Machine-learning estimates, not calculations

crystal, theory, interfacial work of separation [J/m^2]
P3221 SiO2(10-10) on P42/mbc SeO2(100), ML-estimated r2SCAN+rVV10, 1.79
P6₃/mmc WS₂ (0001) on top of R3̄m Sr₂NI (0001), ML-estimated r2SCAN+rVV10, 0.15
Fm3̄m NbC (100) on top of P6₃/mmc PtSb (101̄0), ML-estimated r2SCAN+rVV10, 0.99
Cm InGa₃N₄ (010) [wurtzite (11-20)] on top of R3̄m RbErO₂ (0001), ML-estimated r2SCAN+rVV10, 0.47